Approximate values from a learned model for possibly hypothetical materials

ML-DFT-r2SCAN predicts that monoclinic PdSiS3 (space group #12) has an electronic permittivity of 6.4.

ML-DFT-r2SCAN gives AgInTeSe (space group Pna21) an electronic permittivity by r2SCAN of 9.

ML-DFT-r2SCAN predicts that trigonal BaSrCd2O2S2 (space group #156) has an electronic permittivity of 4.6.

ML-DFT-r2SCAN gives cubic monocalcium aluminate (space group #227) an electronic permittivity by r2SCAN of 3.1.

ML-DFT-r2SCAN predicts that tetragonal BaSr3Hf2Ge2O12 (space group #123) has an electronic permittivity of 4.1.

ML-r²SCAN and r²SCAN+rVV10 predicts that cubic rubidium hexachloroplumbate (space group #225) has an electronic permittivity of 3.1.

ML-DFT-HSE06 gives monoclinic Tl2CdF8 (space group #12) an electronic permittivity of 2.7.

ML-DFT-r2SCAN predicts that tetragonal Li2CdGeS4 (space group #121) has an electronic permittivity of 4.7.

ML-DFT-r2SCAN gives monoclinic C4H12CuN2O4 (space group #14) an electronic permittivity by r2SCAN of 2.7.

ML-DFT-HSE06 predicts that trigonal Ga2HfS4 (space group #156) has an electronic permittivity of 6.4.

ML-DFT-HSE06 predicts that SnGe9 (space group I-4) has an electronic permittivity of 16.

ML-DFT-r2SCAN predicts that orthorhombic thallium(III) chloride (space group #62) has an electronic permittivity of 4.3.

ML-PBEsol+U gives cubic Co4SiO8 (space group #216) an electronic permittivity of 7.2.

ML-r²SCAN+U and HSE06 gives CaCo2(PO4)2 (space group P21/c) an electronic permittivity of 2.7.

ML-DFT-HSE06 predicts that CoNbO4 (space group C2/m) has an electronic permittivity of 5.2.

ML-DFT-r2SCAN gives ScAg3Bi2Se6 (space group Pm) an electronic permittivity of 13.